Machine-learning estimates, not calculations

Q: What does ML-estimated r2SCAN meta-GGA give for vanadium migration by the interstitial mechanism in Ga2O3 [C2/m] (β-phase, charge +4)?
A: The migration barrier is 0.94 eV.

Q: What does ML-predicted HSE06 hybrid DFT give for Ru migration by the interstitial mechanism in Al2O3 [C2/m] (θ-phase, charge +2)?
A: The migration barrier is 1.42 eV.

Q: What does ML-r2SCAN meta-GGA give for interstitial vanadium diffusion in cuprite red copper oxide (+4 charge state)?
A: The migration barrier is 0.92 eV.

Q: What does ML-predicted r2SCAN meta-GGA give for Ru migration by the interstitial mechanism in BN [P63/mmc] (hexagonal, charge +1)?
A: The migration barrier is 0.44 eV.

Task: estimate the ML-predicted HSE06 hybrid DFT result for interstitial Pt (Pt_{i}) diffusion in zircon-type ZrSiO4 (neutral).
Answer: migration barrier 0.63 eV

Task: estimate the surrogate r2SCAN meta-GGA result for interstitial Fe (Fe_{i}) diffusion in rutile tin(IV) oxide (+1 charge state).
Answer: migration barrier 0.23 eV

Task: estimate the ML-r2SCAN meta-GGA result for interstitial W (W_{i}) diffusion in garnet Y3Al5O12 (+6 charge state).
Answer: migration barrier 2 eV

Task: estimate the ML-estimated r2SCAN meta-GGA result for Nb migration by the vacancy mechanism in Y2O3 [Ia-3] (bixbyite, on Y's site, paired with a vacancy of Y, charge -3).
Answer: migration barrier 2.95 eV